Estimates for ideal, clean interfaces

Task: estimate the estimated r2SCAN+rVV10 result for I4/mmm Ba₂ZnN₂ (110) grown on I4/m Ga₂Te₅ (100).
Answer: work of separation 0.5 J m⁻²

Q: What does estimated r2SCAN+rVV10 give for Na (110)/Nb-terminated NbB₂ (0001) (remark: this method has passed no lab check, and failed one on pairs that react)?
A: The work of separation is 1.34 J m⁻².

Task: estimate the estimated r2SCAN+rVV10 result for Pm3̄m LaAlO₃ (100) grown on R3̄m NaLuS₂ (101̄4).
Answer: work of separation 1.6 J m⁻²

Task: estimate the estimated r2SCAN+rVV10 result for P4₂/mnm CrO₂ (100) grown on P6̄m2 WN (0001).
Answer: work of separation 3.27 J m⁻²

Task: estimate the estimated r2SCAN+rVV10 result for P6₃/mmc Ti (0001) grown on P6₃/mmc TiSe (101̄0).
Answer: work of separation 2.74 J m⁻²

Task: estimate the estimated r2SCAN+rVV10 result for Cr (110)/LiGaO₂ (010) (remark: this method failed a lab check: a work of adhesion's change between two substrates).
Answer: work of separation 2.25 J m⁻²

Task: estimate the estimated r2SCAN+rVV10 result for P4/mmm FePt (001) grown on I4/mcm Zr₂Si (101).
Answer: work of separation 4.27 J m⁻²

Task: estimate the estimated r2SCAN+rVV10 result for Fm3̄m DyH₂ (111) grown on Cmcm BaPd (010).
Answer: work of separation 0.82 J m⁻²